Predictions of a model fitted to DFT for possibly hypothetical materials (not simulated directly).

ML-r2SCAN run on TcPd₅ [No. 12] finished: absorptive part of the interband relative permittivity at 0.75 eV = 100
ML-r2SCAN run on CePu₄Hf₃ [No. 127] finished: absorptive part of the interband relative permittivity at 0.75 eV = 72
ML-r2SCAN run on Sc₃TaMo₄Pt₆W [No. 63] finished: absorptive part of the interband relative permittivity at 0.75 eV = 48.4
ML-r2SCAN run on Na₁₂Sr₆AlGa₂Sn₉ [No. 12] finished: absorptive part of the interband relative permittivity at 0.75 eV = 9.1
ML-r2SCAN run on MgHfIn [I4mm] finished: absorptive part of the interband relative permittivity at 0.75 eV = 25.5
ML-r2SCAN run on Th₃Mg₁₂Mn₂Sb₃Au₂ [No. 164] finished: absorptive part of the interband relative permittivity at 0.75 eV = 31.5
ML-r2SCAN run on La4HfSi6AgPt8 [P-4m2] finished: absorptive part of the interband relative permittivity at 0.75 eV = 39.2
ML-r2SCAN run on Ca₄NiPd₅ [No. 123] finished: absorptive part of the interband relative permittivity at 0.75 eV = 52